Estimates, from a fitted model

# ML-estimated indentation hardness [GPa]; ML-estimated Debye temperature [K]; ML-estimated formation enthalpy [eV per atom]; ML-estimated bulk modulus [gigapascals]
Fm-3m Ni0.92Au0.08 = 1.99 407 -0.02 187
W2N = 15.8 405 -0.18 382
Zr1.27Ti0.73O4 = 9.2 592 -3.57 163
Ti0.82Ta0.07Nb0.03Hg1.08 = 2.09 224 -0.15 111
Ti2B2Sn = 10.0 579 -0.78 161
ZrHg2 = 2.23 205 -0.29 98
Pnma Fe11Ge8 = 6.0 376 -0.13 131
Pnma SrAg5Sb = 1.78 197 -0.28 62
Pa-3 Ba(PSe3)2 = 1.38 163 -0.71 22.8
Ta0.066W0.264Fe0.45Al0.22 = 11.0 421 -0.18 231
Hf0.03Sc0.97 = 0.79 335 -0.13 57
Li3.76Na0.24Ba3Bi4 = 1.74 177 -0.86 30.6
Sr5Fe2O8 = 5.6 428 -2.69 111
CrBi = 1.81 204 0.04 58
Mn2.66Rh5C1.2B0.8 = 6.4 348 -0.34 215
Ca2.97Y0.03Sb2 = 1.70 242 -1.13 40.8
Mo2TiMnC2 = 9.8 557 -0.40 252
Ti2Al0.7Sn0.3C = 5.3 630 -0.76 145
CeTm4Co3 = 3.10 183 -0.24 66
Eu0.95Ca0.05 = 0.234 119 -0.07 12.1
YNiIn3Si = 4.24 273 -0.48 82
Fe3Pd5 = 2.78 325 -0.14 179
Hf2O = 9.3 370 -1.94 188
In3O = 1.35 180 -0.61 52
Sb12S = 0.97 185 -0.05 37.9
BaTiSb2Te2S4 = 1.18 195 -0.97 31.1
Bi2.92Pb0.02Te1.01Se1.73S0.128O0.192 = 0.97 151 -0.30 44.1
Nd2SeS3O12 = 3.38 330 -2.23 49.4
La8Ge7C = 4.17 256 -0.86 67
Ni1.04Si1.43B0.5 = 12.1 541 -0.32 170
Ag3SbSe3 = 1.07 116 -0.18 26.4
I-42d Ta2Ir2InSb = 7.2 273 -0.53 180